Learned estimates of DFT results (not simulated directly):

Within ML-r2SCAN with HSE06 band edges, ScSe on AlGaAs2(110) (remark: this method failed a lab check) is found to have an n-type barrier height of 1.03 eV.

Ta2AlC on InAlAs2(110) was studied in ML-r2SCAN with HSE06 band edges (remark: this method failed a lab check), where its n-type barrier height equals 0.20 eV.

Within ML-r2SCAN with HSE06 band edges, YB12 on InP(001) (remark: this method failed a lab check) is found to have an n-type barrier height of 0.17 eV.

Ta2Si on AlP(001) was studied in ML-r2SCAN with HSE06 band edges (remark: this method failed a lab check), where its n-type barrier height equals 0.58 eV.

Within ML-r2SCAN with HSE06 band edges, PdGa on AlGaN2(0001) (remark: this method failed a lab check) is found to have an n-type barrier height of 1.92 eV.

Within ML-r2SCAN with HSE06 band edges, HfW2 on Ge(110) (remark: this method failed a lab check) is found to have an n-type barrier height of 0.47 eV.

Within ML-r2SCAN with HSE06 band edges, MoNi3 on AlAs(110) (remark: this method failed a lab check) is found to have an n-type barrier height of 0.83 eV.

Within ML-r2SCAN with HSE06 band edges, SrGe on ZnO(000-1) (remark: this method failed a lab check) is found to have an n-type barrier height of -0.01 eV.